Estimates, from a fitted model

# ML-estimated longitudinal sound speed [km/s]; ML-estimated formation enthalpy per atom [eV atom⁻¹]; ML-estimated bulk modulus [GPa]; ML-estimated Young's modulus [GPa]; ML-estimated thermal expansion coefficient [10⁻⁶/K]
Li1.2Ca0.09Al0.8Si2.91O8 = 7.3, -3.15, 80, 110, 7.5
LuNi$_{0.96}$Ir$_{0.04}$Sb (lutetium nickel iridium antimonide) = 4.46, -0.92, 110, 150, 11.1
Al$_{0.02}$Ga$_{0.98}$P (aluminum gallium phosphide) = 6.1, -0.52, 90, 140, 5.0
LaFeRu intermetallic = 3.82, -0.12, 100, 66, 9.7
Tl0.99Pb0.01 = 1.82, 0.00, 32, 15, 31.0
AuCdGaS$_3$ (gold cadmium gallium sulfide) = 3.65, -0.61, 54, 52, 6.6
MgSb (magnesium antimonide) = 4.07, -0.37, 42, 58, 13.6
HfPdAs (hafnium palladium arsenide) = 4.41, -0.92, 150, 140, 11.8
Ti$_2$BS = 8.2, -1.25, 160, 270, 8.7
CuGaMgO (copper gallium magnesium oxide) = 5.5, -1.24, 110, 130, 16.4
tin tetrachloride (SnCl$_4$) = 2.45, -1.07, 8, 12, 28.6
monoclinic InSe$_3$CdAg (Cm) = 3.50, -0.55, 47, 38, 4.2
Pd4B (P4/nmm) = 4.72, -0.22, 180, 140, 11.2
Si$_{0.96}$Ge$_{0.04}$C$_{1.017}$Ir$_{0.015}$ = 11.4, -0.31, 210, 410, 2.2
rhombohedral Ag$_{0.25}$Na$_{0.75}$Tl$_2$I$_3$ (silver sodium thallium iodide) (R$\bar{3}$) = 2.11, -0.78, 17, 20, 32.9
HfNbNi$_2$BiO$_8$ = 5.5, -2.25, 140, 180, 8.3